Surrogate-model predictions

[estimated HSE06] monoclinic HfO2, first-neighbour pair formed by the N-on-O substitution and the N_i defect (remark: shallow levels aren't counted): ε(+6/+4) referenced to the valence band edge = 0.53 eV